Properties predicted by machine learning for materials that may not exist

Compound & Symmetry & Functional & Highest polar longitudinal frequency [cm-1] \\
\hline
KClO$_{3}$ & R3m, rhombohedral & ML-r2SCAN meta-GGA & 1059 \\
RbBaNpO$_{4}$ (rubidium barium neptunium oxide) & I4mm, tetragonal & ML-r²SCAN and PBEsol+U & 676 \\
Rb$_{2}$MgCl$_{4}$ (rubidium magnesium chloride) & P2$_{1}$/m, monoclinic & ML-r²SCAN+rVV10 and r²SCAN & 416 \\
Na2Ho2HfGeO8 & P21/c & ML-r²SCAN+U and HSE06 & 833 \\
ZnNiGe$_{2}$O$_{6}$ & C2/c, monoclinic & ML-r²SCAN+U and HSE06 & 894 \\
Ca2TeO5 & C2/c & ML-r2SCAN meta-GGA & 773 \\
LiCa$_{3}$OsO$_{6}$ (lithium calcium osmium oxide) & R$\bar{3}$c, rhombohedral & ML-r²SCAN and HSE06 & 732 \\
CaS$_{3}$ (calcium sulfide) & P$\bar{4}$2$_{1}$m, tetragonal & ML-r²SCAN and r²SCAN+rVV10 & 471 \\
Ag$_{2}$MgGeSe$_{4}$ & I$\bar{4}$2m, tetragonal & ML-r2SCAN meta-GGA & 307 \\
griceite (LiF) & - & ML-r2SCAN meta-GGA & 638 \\
LiCa$_{4}$(BO$_{3}$)$_{3}$ & Ama2, orthorhombic & ML-r2SCAN meta-GGA & 1402 \\
Pr$_{5}$Y$_{3}$O$_{12}$ (praseodymium yttrium oxide) & I$\bar{4}$, tetragonal & ML-r2SCAN meta-GGA & 573 \\
SrAg$_{2}$SiSe$_{3}$S & P1, triclinic & ML-r²SCAN and r²SCAN+rVV10 & 510 \\
Sr2YFe2BO7 & Ima2 & ML-r²SCAN+U and HSE06 & 1236 \\
GaV$_{2}$O$_{5}$ (gallium vanadium oxide) & C2/c, monoclinic & ML-r²SCAN+U+rVV10 and HSE06 & 901 \\
BAgP$_{4}$O$_{12}$ & P2$_{1}$/c, monoclinic & ML-r2SCAN meta-GGA & 1412 \\